Estimates, from a fitted model

For each compound: ML-estimated thermal conductivity [W/(cm K)]; ML-estimated bulk modulus B [GPa]; ML-estimated Debye temperature [K]; ML-estimated formation enthalpy [eV/at.]; ML-estimated volume per atom [Å³]
La₀.₉Ce₀.₁I₀.₇₅Cl₂.₂₅, 0.0077 35 194 -2.5 30.0
copper cobalt tin sulfide CuCo₁.₅Sn₀.₅S₄ (Fd3̄m, no. 227), 0.0267 100 345 -0.52 16.63
Ca0.85K0.15Mn2As2, 0.0425 47 277 -0.75 22.2
Bi₂SmZn₂ intermetallic, 0.0313 52 183 -0.44 26.9
Cs₃Sc₁₂H₁₂I, 0.0318 45 333 -0.59 17.90
lutetium indium ruthenium oxide Lu₃In₅RuO₁₄, 0.0240 170 407 -2.5 12.46
Cd0.97Zn0.03Te, 0.0352 41 161 -0.51 33.1
indium sulfide In₂S₅, 0.0137 27 219 -0.51 23.5
scandium trihydride, 0.123 90 708 -0.52 7.72
Sn0.98Si0.02Te, 0.0272 37 197 -0.30 31.6
cesium sodium iodide CsNa₂I₃, 0.0067 13 132 -1.6 40.6
manganese tin sulfide Mn₀.₈Sn₀.₂S₂, 0.0271 56 320 -0.67 19.65
Y₂Si₂S₇, 0.0190 51 316 -1.5 22.6
Sc0.93Yb1.07Si2O7, 0.0477 160 552 -3.5 12.07
europium zinc phosphide EuZnP, 0.0270 56 289 -1.0 22.5
BeAl1.99Cr0.01O4, 0.312 250 1050 -3.4 8.13
Ba₅Si₂Sb₆, 0.0103 33 187 -0.9 36.6
Sm2Pb2O7, 0.0182 160 376 -2.3 14.12
Ba0.4Sr0.6O, 0.0265 80 353 -3.0 18.68
calcium lithium arsenide CaLiAs, 0.0421 46 386 -1.2 20.7
neodymium ytterbium vanadium oxide Nd₀.₀₃Yb₀.₉₇VO₄, 0.0413 140 424 -3.1 13.00
lithium yttrium lutetium fluoride LiY₀.₃₃Lu₀.₆₇F₄, 0.0396 90 375 -4.0 11.71
ordered Na₀.₅Li₀.₅I (P2₁/c, no. 14), 0.0076 17 172 -1.4 30.8
LuMoHSeO₇, 0.0183 56 292 -2.0 12.91
rhenium phosphide Re₃P₄, 0.167 220 430 -0.41 14.38
CsGdW2O8, 0.0252 90 282 -2.7 14.64
CeOBiSe2, 0.0082 71 196 -1.8 23.7
Te₀.₉₆Cu₀.₀₄, 0.0116 24 155 0.01 32.9
tin magnesium boride Sn₅Mg₀.₅₉B₂.₄₁, 0.156 73 271 -0.02 19.47
I₄O₆SSr, 0.0104 23 159 -1.2 22.8
Mn3Ge2S6, 0.0238 45 270 -0.76 20.3
zinc copper sulfide ZnCuS₂ (R3̄m, no. 166), 0.089 80 292 -0.59 18.46